Output of a DFT surrogate for known or invented materials:

ML-r2SCAN predicts that the (Rh_Sn + Sn_Rh) defect complex in hexagonal Rh₃Sn (space group P6₃/mmc) (charge: 0) has a defect formation energy E_form of a closely spaced antisite pair of 1.46 eV.
ML-r2SCAN predicts that the (Al_B + B_Al) defect complex in tetragonal BAlP₂ (space group I-42d) (charge: 0) has a defect formation energy E_form of a closely spaced antisite pair of 1.71 eV.
ML-r2SCAN gives the (Cu_Pt + Pt_Cu) defect complex in cubic Pt₇Cu (space group Fm-3m) (charge: 0) a defect formation energy E_form of a closely spaced antisite pair of 0.15 eV.
ML-r2SCAN predicts that the (Au_Mn + Mn_Au) defect complex in tetragonal V₅Mn₄Au (space group P4/mmm) (charge: 0) has a defect formation energy E_form of a closely spaced antisite pair of 0.16 eV.
ML-r2SCAN+rVV10 predicts that the (Dy_Nd + Nd_Dy) defect complex in rhombohedral K₄NdDy₃S₈ (space group R-3m) (charge: 0) has a defect formation energy E_form of a closely spaced antisite pair of -0.03 eV.
ML-r2SCAN+U gives the (Nb_Ni + Ni_Nb) defect complex in tetragonal NiNb₂O₆ (space group P4₂/mnm) (charge: 0) a defect formation energy E_form of a closely spaced antisite pair of 1.04 eV.
ML-r2SCAN gives the (Al_Rh + Rh_Al) defect complex in tetragonal Al₂GaRh₆ (space group P4/mbm) (charge: 0) a defect formation energy E_form of a closely spaced antisite pair of 1.01 eV.
ML-r2SCAN predicts that the (In_Ru + Ru_In) defect complex in cubic RuIn (space group Pm-3m) (charge: 0) has a defect formation energy E_form of a closely spaced antisite pair of 1.66 eV.
ML-r2SCAN+rVV10 gives the (Sb_Te + Te_Sb) defect complex in orthorhombic MgSb₂Te₄ (space group Cmcm) (charge: 0) a defect formation energy E_form of a closely spaced antisite pair of 0.80 eV.
ML-r2SCAN gives the (Ni_Pt + Pt_Ni) defect complex in hexagonal NiPt (space group P-6m2) (charge: 0) a defect formation energy E_form of a closely spaced antisite pair of 0.29 eV.
ML-r2SCAN predicts that the (Ni_Zr + Zr_Ni) defect complex in monoclinic Zr₄Mn₂V₃Ni₄C₁₀ (space group C2/m) (charge: 0) has a defect formation energy E_form of a closely spaced antisite pair of 2.79 eV.
ML-r2SCAN predicts that the (Al_In + In_Al) defect complex in hexagonal ordered In₀.₇₅Al₀.₂₅ (space group P6₃/mmc) (charge: 0) has a defect formation energy E_form of a closely spaced antisite pair of 0.09 eV.
ML-r2SCAN gives the (Al_Co + Co_Al) defect complex in trigonal Co₂Al₃ (space group P-3m1) (charge: 0) a defect formation energy E_form of a closely spaced antisite pair of 1.62 eV.
ML-r2SCAN gives the (C_N + N_C) defect complex in rhombohedral CsGa₆C₄N₇ (space group R-3m) (charge: 0) a defect formation energy E_form of a closely spaced antisite pair of 0.71 eV.
ML-r2SCAN+rVV10 predicts that the (Pb_S + S_Pb) defect complex in orthorhombic PbS (space group Cmcm) (charge: 0) has a defect formation energy E_form of a closely spaced antisite pair of 4.15 eV.
ML-r2SCAN predicts that the (Al_In + In_Al) defect complex in tetragonal ordered In₀.₅Al₀.₅Sb (space group I-42d) (charge: 0) has a defect formation energy E_form of a closely spaced antisite pair of 0.08 eV.